Estimates, from a fitted model

ML-estimated total thermal conductivity [W/(cm K)]:
copper cobalt tin sulfide CuCo0.53Sn1.47S4, 0.0099
MnSnAs2S5, 0.0130
Cu0.5Ge0.99Sn0.01Pb1.75S4, 0.0060
copper bismuth vanadium selenide Cu0.32Bi1.95V0.05Se3, 0.0065
PbGa2SiS6, 0.0091
Fe2SiO5, 0.075
potassium silver telluride KAg9Te5 (R-3c), 0.00220
Sc0.48Yb1.52Si2O7, 0.0387